Source of all values: a machine-learned model estimating the named method's output, not calculations or measurements. Some random noise has been added.

For the Al(111)/CrB-structured VB(101) junction incorporating F at a coverage of 1/3 ML (remark: not checked against measurements), the relaxed interfacial work of separation expected from ML-estimated r²SCAN is 2.57 J/m2.
Going by ML-estimated r²SCAN, the relaxed work of separation for the Bi(0001)/orthorhombic perovskite-structured LaScO$_{3}$(010) boundary decorated with C impurities at 6.9e14 cm⁻² (remark: not checked against measurements) should be 0.1 J/m2.
Q: What is the ML-estimated r²SCAN+rVV10 work of adhesion (energy per area to part the interface into relaxed surfaces, leaving the impurity where the energy is lower) for a film of Mg(0001) on B-terminated aluminium diboride-structured MgB$_{2}$(0001) with C impurities at 1.1e15 cm⁻² at the interface (remark: this method has passed no lab check, and failed one on pairs that react)? A: 2.24 J/m2.
Evaluating the binding energy of the added interstitial for the defect in diamond-cubic Ge made by adding the Pt_i defect to a monovacancy with four Te substituted in its first shell (remark: all defects neutral) with ML-estimated HSE gives about 0.4 eV.
For the interfacial segregation energy (energy at the preferred interface site, taking the semiconductor interior as zero) of an extra Ti atom between lattice sites at the interface that Si(110) forms with ErSi (remark: an idealized interface), ML-estimated r²SCAN yields -1.1 eV.
Within the ML-estimated HSE approximation, the total binding energy (fully separated minus clustered, neutral charge states throughout) for the vacancy-dopant cluster BiS2V in diamond cubic Si takes the value 7.2 eV.
System: the As–Te complex (As_O–Te_O) in m-hafnium dioxide; functional: ML-estimated HSE; binding energy of the complex (> 0 is attractive) for neutral defects: 1.2 eV.
Going by ML-estimated HSE, the total binding energy (fully separated minus clustered, neutral charge states throughout) for a cluster of one In and one Be substituted next to a vacancy in α-Ge should be 2.0 eV.
As for the Pd(111)/HfO$_{2}$(210) (polar orthorhombic hafnia type) interface with F at 13.1 atoms per nm² (remark: not checked against measurements), the relaxed separation work with ML-estimated r²SCAN comes out at about 1.2 J/m2.
In ML-estimated HSE, the binding energy (positive if they attract) (between neutral defects) associated with the palladium-lithium pair (Pd_Sn–Li_i) in α-SnO is about 2.6 eV.
Method: ML-estimated HSE; property: Eb (neutral pair from neutral constituents, positive if bound); structure: the complex formed by the cobalt interstitial and the titanium interstitial (Co_{i}–Ti_{i}) in elemental silicon-I; value: about 1.8 eV.
In the ML-estimated HSE description of the vacancy-centred C2As2V cluster in diamond cubic Si (Fd-3m, no. 227), the total binding energy (neutral cluster relative to all its separate neutral parts, positive if bound) is 4.98 eV.
Evaluating the E_b (energy released on pairing) for neutral pair from neutral constituents for substitutional Ga adjacent to substitutional Ba in diamond cubic Si with ML-estimated HSE gives 0.64 eV.
